crystal & space group & system & theory & phonon thermal conductivity for a grain size of 100 nm [W/(m K)] \\
\hline
ZrIBr & P31m & at 300 K & ML-r2SCAN+rVV10 & 6.3 \\
monoclinic Ba$_{2}$GeO$_{2}$S$_{2}$ & P2$_{1}$/m & T/K = 300 & ML-r2SCAN meta-GGA & 1.53 \\
NaIO4 & I41/a & at 300 K & ML-r2SCAN meta-GGA & 1.22 \\
trigonal Sr$_{2}$CaTe$_{3}$ & P-3m1 & T/K = 300 & ML-r2SCAN+rVV10 & 4.5 \\